Approximate values: calculated results with some random noise added.

For the electron barrier height of a film of orthorhombic HfSi(001) on hexagonal CdS(11-20) (remark: this method failed a lab check: a barrier's change between two metals on one substrate), approximate r²SCAN+rVV10 with HSE06 band edges yields about 0.01 eV.
Turning to GaP on Si(001) with Zn incorporated on Si sites at the interface (1.69×10¹⁴ cm⁻²), the approximate HSE dopant segregation energy (interface minus Si bulk) amounts to about -0.96 eV.
At the approximate HSE level, the metastable (3+/2+) CTL below the CBM for a vacancy of Se next to a vacancy of Se in zinc-blende ZnSe (F-43m) is about 2.12 eV.
Note that the approximate HSE association energy (energy released on pairing) for neutral defects for Au on Si's site next to interstitial Fe in diamond cubic Si (Fd-3m) is about 0.9 eV.
